monoclinic BaGa2Si2O8 (C2/c, no. 15), Fe-for-Ga substitution; ML-hybrid DFT (HSE06) (remark: further charges may be stable); transition level ε(+/0) measured from the VBM 1.0 eV
tetragonal ordered Sr0.5Ca0.5O (I4_1/amd, no. 141), La-for-Ca substitution; ML-r2SCAN with HSE06 band edges (remark: further charges may be stable); transition level ε(+/0) measured from the VBM 5.0 eV
rhombohedral Cs4OsO6 (R-3c, no. 167), Cs vacancy; ML-hybrid DFT (HSE06) (remark: further charges may be stable); transition level ε(+/0) measured from the VBM 0.7 eV
orthorhombic Bi2O2(SeO4) (Ccce, no. 68), C-for-O substitution; ML-DD-RSH-CAM (remark: further charges may be stable); transition level ε(+/0) measured from the VBM 2.7 eV
tetragonal LiAlS2 (I-42d, no. 122), S self-interstitial; ML-hybrid DFT (HSE06) (remark: further charges may be stable); transition level ε(+/0) measured from the VBM 0.7 eV
monoclinic HgCd2S3 (Cc, no. 9), Dy-for-Cd substitution; ML-DD-RSH-CAM (remark: further charges may be stable; 4f levels left out); transition level ε(+/0) measured from the VBM 1.9 eV
trigonal ordered MgSe0.5S0.5 (P3m1, no. 156), Se-on-Mg antisite; ML-r2SCAN+rVV10 with HSE06 band edges (remark: further charges may be stable); transition level ε(+/0) measured from the VBM 1.1 eV
tetragonal ZnZrN2 (I4_1/amd, no. 141), Zn self-interstitial; ML-hybrid DFT (HSE06) (remark: further charges may be stable); transition level ε(+/0) measured from the VBM 1.8 eV
monoclinic CeMn3Cr4O12 (Pc, no. 7), N-for-O substitution; ML-r2SCAN with HSE06 band edges (remark: further charges may be stable); transition level ε(+/0) measured from the VBM 0.5 eV
trigonal SnSe2 (P-3m1, no. 164), H interstitial; ML-r2SCAN+rVV10 with HSE06 band edges (remark: further charges may be stable); transition level ε(+/0) measured from the VBM 1.3 eV
orthorhombic SrCu2O2 (Immm, no. 71), O vacancy; ML-r2SCAN with HSE06 band edges (remark: further charges may be stable); transition level ε(+/0) measured from the VBM 0.7 eV
orthorhombic Na2LiInAs2 (Cmce, no. 64), Ge-for-In substitution; ML-r2SCAN+rVV10 with HSE06 band edges (remark: further charges may be stable); transition level ε(+/0) measured from the VBM 1.1 eV
monoclinic BaZn2(AsO4)2 (P2_1/c, no. 14), Cl-for-O substitution; ML-DD-RSH-CAM (remark: further charges may be stable); transition level ε(+/0) measured from the VBM 5.3 eV
orthorhombic ordered Ba2Zr0.75Ti0.25SeS3 (Cmmm, no. 65), Sr-for-Se substitution; ML-r2SCAN with HSE06 band edges (remark: further charges may be stable); transition level ε(+/0) measured from the VBM 1.2 eV
tetragonal CaMg3SiN4 (I4_1/a, no. 88), C-for-N substitution; ML-hybrid DFT (HSE06) (remark: further charges may be stable); transition level ε(+/0) measured from the VBM 0.9 eV
rhombohedral Ti7H12C7O5 (R-3m, no. 166), H vacancy; ML-r2SCAN with HSE06 band edges (remark: further charges may be stable); transition level ε(+/0) measured from the VBM 0.5 eV